Machine-learning estimates for real and hypothetical materials:

ML-r2SCAN+rVV10 gives K3As (0001) deposited on MgF2 (100) (remark: this method failed a lab check) a work of separation of 0.29 J/m².

ML-hybrid DFT (HSE06) gives Cu11V6O26 (P-1) an electronic permittivity of 4.49.

ML-DFT (r2SCAN) predicts that CaCdO2 (Pmmn) (remark: without LO-TO splitting) has a highest zone-center phonon frequency of 465 cm-1.

ML-r2SCAN+rVV10 gives ordered Mg0.8Hg0.2S (P21/m) a mean electron effective mass of 0.33 m_e.

ML-DFT (r2SCAN) gives InAg17Pd9 (R3m) a predicted band gap of 0.00 eV.

ML-DFT (r2SCAN) gives WNb3Zn3N5 (P4mm) a shear modulus of 121 GPa.

an ML model of a learned potential predicts that glassy Y13.2Al12.8Si11.7O62.3 has a density of 3.59 g/cm³.

ML-DFT (r2SCAN) predicts that Be7P10 (Fdd2) has a bulk modulus of 90 GPa.

ML-DFT (r2SCAN) gives a film of CoGa3 on GaP (110) an interface energy of 0.99 J/m².

ML-DFT (r2SCAN) predicts that Sr8La7Ga6Ge2C54 (Cm) has a shear modulus of 54 GPa.

ML-r2SCAN+D3 gives amorphous Si23Sb11Se43Te23 (remark: a learned potential made the glass) a formation energy of -0.23 eV/atom.

an ML model of the study of adsorption in HSE06 (starting from r2SCAN's structures) gives the SnZrO4 (001) surface (I41/a) an adsorption energy of H by HSE06 of 0.09 eV.